Machine-learning estimates, not calculations

crystal & space group & system & theory & result \\
\hline
2H-MoS$_{2}$ & - & complex of a substitutional silicon impurity at the sulfur site and a substitutional selenium impurity at the sulfur site & ML-HSE06 hybrid DFT & binding energy E$_{b}$ for Fermi energy at mid-gap (positive = bound) 0.07 eV \\
zinc-blende GaAs & - & complex of a hydrogen interstitial defect and a fluorine interstitial defect & ML-estimated HSE06 hybrid DFT & binding energy E$_{b}$ for neutral pair from neutral constituents (positive = bound) 2.2 eV \\
ceria (CeO2) & Fm-3m & Si on Ce's site next to interstitial C & ML-HSE06 hybrid DFT & binding energy E$_{b}$ for $\mathrm{Si_{Ce}}^{0}$ + $\mathrm{C_{i}}^{-2}$ → ($\mathrm{Si_{Ce}}$-$\mathrm{C_{i}}$)$^{-2}$ (positive = bound) 1.52 eV \\
monoclinic ZrO$_{2}$ & - & complex of a potassium interstitial defect and a substitutional tantalum impurity at the zirconium site & ML-HSE06 hybrid DFT & binding energy E$_{b}$ for $\mathrm{Ta_{Zr}}^{0}$ + $\mathrm{K_{i}}^{+1}$ → ($\mathrm{Ta_{Zr}}$-$\mathrm{K_{i}}$)$^{+1}$ (positive = bound) 0.15 eV \\
β-Si$_{3}$N$_{4}$ & - & complex of a substitutional germanium impurity at the silicon site and a substitutional beryllium impurity at the silicon site & ML-estimated HSE06 hybrid DFT & binding energy E$_{b}$ for Fermi energy at the conduction band edge (positive = bound) -1.46 eV \\
theta-Al$_{2}$O$_{3}$ & - & complex of a nitrogen interstitial defect and a substitutional sodium impurity at the aluminum site & estimated HSE06 hybrid DFT & binding energy E$_{b}$ for $\mathrm{Na_{Al}}^{-2}$ + $\mathrm{N_{i}}^{0}$ → ($\mathrm{Na_{Al}}$-$\mathrm{N_{i}}$)$^{-2}$ (positive = bound) 0.36 eV \\
HfZrO4 & Pc & Na on Zr's site next to interstitial Mn, an ordered alloy & ML-estimated HSE06 hybrid DFT & binding energy E$_{b}$ for $\mathrm{Na_{Zr}}^{-1}$ + $\mathrm{Mn_{i}}^{+3}$ → ($\mathrm{Na_{Zr}}$-$\mathrm{Mn_{i}}$)$^{+2}$ (positive = bound) 3.05 eV \\
wurtzite AlN & P63mc & Mn on Al's site next to Ta on Al's site & surrogate HSE06 hybrid DFT & binding energy E$_{b}$ for $\mathrm{Mn_{Al}}^{0}$ + $\mathrm{Ta_{Al}}^{+2}$ → ($\mathrm{Mn_{Al}}$-$\mathrm{Ta_{Al}}$)$^{+2}$ (positive = bound) 0.21 eV \\